Surrogate-model predictions:

At the ML-DFT (r2SCAN) level, CaAgAu (Imm2) shows a mean atomic volume of 23 Å^3/atom. According to ML-DFT (r2SCAN), Ti<sub>2</sub>ZnRu<sub>4</sub>RhB<sub>2</sub> (P2/m, #10) has a ρλ along the most favorable axis of 10 ×10⁻¹⁶ Ω m². According to ML-hybrid DFT (HSE06), the S<sub>O</sub> defect in palladium(IV) oxide (Pnnm, #58) (remark: further charges may be stable) has an E<sub>CBM</sub> - E(0/+) of 0.9 eV. According to ML-r2SCAN with HSE06's shift, amorphous Ga74Ag26 oxide (remark: a learned potential made the glass; this method failed a lab check) has an optical constant n at 633 nm of 1.99. At the ML-r2SCAN+rVV10 level, Cs<sub>3</sub>BeBr<sub>5</sub> (I4/mcm, #140) shows a m<sub>h</sub>* (ab plane) of 3 mₑ. At the ML-DFT (r2SCAN) level, BaCu<sub>2</sub>Si<sub>2</sub> (P4/nmm, #129) shows an imaginary dielectric function ε<sub>2</sub> (interband only) at 1.5 eV of 15. According to ML-r2SCAN+rVV10, Er<sub>4</sub>GeSe<sub>3</sub> (I4/mmm, #139) has an imaginary dielectric function ε<sub>2</sub> (interband only) at 0.75 eV of 6. According to ML-DFT (r2SCAN), Sc2Co3Ag9SnIr9 (P321) has a ρλ along the most favorable axis of 16 ×10⁻¹⁶ Ω m².